ML estimates for possibly hypothetical materials (not first-principles results)

GaO8 in P6/mmm; ML-r²SCAN; G-modulus 16 GPa
AgPbO$_{2}$ in P2/m, oxygen vacancy defect; ML-HSE (remark: further charges may be stable); (0/1-) level relative to the valence band maximum 1.2 eV
Y$_{2}$ZrAl in Imm2; ML-r²SCAN; plasma energy 2.9 eV
Tl$_{35}$WSe$_{15}$Cl$_{11}$ in P2$_{1}$/c; ML-HSE; ion-clamped dielectric constant 9
MnPd$_{6}$Ni in R$\bar{3}$m; ML-r²SCAN; bulk modulus 171 GPa
CaMn$_{6}$Ge$_{6}$ in P6/mmm, (11$\bar{2}$1) slab; ML-r²SCAN; surface energy per unit area 1.3 J/m^2
BaY$_{4}$Si$_{5}$O$_{17}$ in P2$_{1}$/m; ML-HSE (remark: without LO-TO splitting); highest Γ-point phonon frequency 1117 cm-1
c-BN(001) contacted by LaCu$_{2}$; ML-r²SCAN; γ$_{int}$ 3.2 J/m^2
BaZn$_{2}$(AsO$_{4}$)$_{2}$ in P2$_{1}$/c, thulium atom occupying a zinc lattice site; ML-HSE (remark: further charges may be stable; 4f levels left out); (1+/0) level relative to the valence band maximum 4.3 eV
NbSe$_{2}$/monolayer ZrS$_{2}$; ML-r2SCAN+rVV10; work of separation without relaxation 0.3 J/m^2
crystalline Mo$_{3}$AlN$_{4}$/HfO$_{2}$ interface; ML-r²SCAN (remark: a learned potential made the glass); ideal work of separation with unrelaxed surfaces 2.4 J/m^2
TlCuZnI$_{4}$ in I222; ML-r²SCAN; formation enthalpy -0.6 eV atom⁻¹
Ni(100)/monolayer SnSe; ML-r2SCAN+rVV10 with HSE06 band edges (remark: this method failed a lab check); n-SBH 0.5 eV
Pu$_{2}$Tl$_{6}$CrI$_{15}$ in C2; ML-r2SCAN+U; formation enthalpy -0.9 eV atom⁻¹
SbSi in P213, Al on Si's site; ML-HSE (remark: further charges may be stable); (0/1-) level relative to the valence band maximum 0.1 eV
non-crystalline Zr$_{49}$Mn$_{28}$N$_{23}$; ML-r²SCAN (remark: a learned potential made the glass); mass density (ρ) 6.3 g/cm3
Cu(111)/monolayer SnO; ML-r2SCAN+rVV10 with HSE06 band edges (remark: this method failed a lab check); n-SBH 1.5 eV
Y$_{2}$NiZn in Amm2; ML-r²SCAN; plasma energy 3.5 eV
Si$_{1-x}$Ge$_{x}$ (x = 0.46875)/Si$_{1-x}$Ge$_{x}$ (x = 0.28125) heterostructure (substrate: Si$_{0.25}$Ge$_{0.75}$(001)); ML-HSE06 + spin-orbit coupling (remark: this method failed a lab check); ΔE$_{v}$ (Si$_{0.53125}$Ge$_{0.46875}$ relative to Si$_{0.71875}$Ge$_{0.28125}$) 0.1 eV
Mo(111)/monolayer MoSSe (S side down); ML-r2SCAN+rVV10; work of separation without relaxation 2.4 J/m^2
NiSi$_{2}$(110)/monolayer antimonene; ML-r2SCAN+rVV10; work of separation without relaxation 0.6 J/m^2
monolayer PtS2 on NbN(100); ML-r2SCAN+rVV10; work of separation without relaxation 2.0 J/m^2
Th$_{3}$MnCr$_{8}$ in R3m, (01$\bar{1}$8) slab; ML-r²SCAN; surface energy per unit area 1.4 J/m^2
I23 Bi$_{12}$GeO$_{20}$(100) with a Pnma BaCl$_{2}$(100) overlayer; ML-r2SCAN+rVV10 with HSE06 band edges; ΔE$_{v}$ (BaCl$_{2}$ relative to Bi$_{12}$GeO$_{20}$) -0.9 eV